Calculated results with some random noise added

approximate HSE06 run on Hf0.5Zr0.5O2 in hafnia's polar orthorhombic form, with Hf and Zr in alternate (001) planes, interstitial Ge carrying total charge 0 finished: migration barrier (along [0 0 1]) = 1.25 eV
approximate HSE06 run on AlAs (space group F-43m), interstitial Ru diffusion, zinc-blende, charge +2 (remark: At the highest saddle the closed shell isn't the lowest electronic state; If the spin changes on the way, to 2 unpaired electrons, the barrier in r2SCAN in the smaller cell could be as low as 2.23 eV; If the spin changes on the way, to 4 unpaired electrons, the barrier in r2SCAN could be as low as 2.14 eV; If the spin changes on the way, to 4 unpaired electrons, the barrier in HSE06 could be as low as 2.14 eV) finished: migration barrier (in all three dimensions) = 2.61 eV
approximate r2SCAN run on InGaAs2 (space group P-4m2), Pt(i)(0), ordered zinc-blende finished: migration energy (in all three dimensions) = 0.33 eV
approximate HSE06 run on BAs (space group F-43m), Sc migration by the vacancy mechanism, zinc-blende, on B's site, paired with a vacancy of B, charge -3 finished: hopping barrier for long-range diffusion (in all three dimensions) = 3.67 eV
approximate HSE06 run on Ga2O3 (space group C2/m), Al in interstitial configuration [+3], β-phase finished: migration barrier (along [0 0 1]) = 0.51 eV
approximate r2SCAN run on SiGe (space group F-43m), O_i(0), ordered zinc-blende (remark: The final single points moved r2SCAN's barrier by -0.16 eV, so it depends on the k-points, or on which electronic state a run finds) finished: migration barrier (in all three dimensions) = 1.86 eV
approximate r2SCAN run on TiSi2 (space group Fddd), As migration by the vacancy mechanism, C54, on Si's site, paired with a vacancy of Si finished: migration energy (along [3 -1 0]) = 0.5 eV
approximate r2SCAN run on Sc2O3, interstitially diffusing Br [-1], bixbyite (remark: In r2SCAN a form with the displaced host atom further from the guest, or the host further rearranged, lies up to 1.2 eV below the lowest compact form) finished: migration barrier (in all three dimensions) = 2.01 eV